Estimates, from a fitted model

material=Rb2WF6, property=ML-estimated formation energy, value=-2.94 eV/atom